Estimated by a model fitted to DFT

Compound & Method & Remark & Separation work [J/m²] \\
\hline
Zr$_3$Te(110)/Y$_2$BiO$_2$(001) & ML-r2SCAN+rVV10 & - & 3.22 \\
LiPd(10$\bar{1}$0)/BaNbO$_3$(100) & ML-r2SCAN+rVV10 & - & 2.1 \\
YPd$_3$(110)/PdGa(110) & ML-r2SCAN+rVV10 & - & 3.53 \\
Pm-3m NbRh3(111) on C2/c CaGa4O7(100) & ML-r2SCAN+rVV10 & this method failed a lab check: work of separation & 2.5 \\
P213 PtAl(111) on Cmcm BaZnOS(110) & ML-r2SCAN+rVV10 & this method failed a lab check: work of separation & 1.84 \\
SrTiN$_2$(001)/AgAuF$_4$(100) & ML-r2SCAN+rVV10 & - & 1.64 \\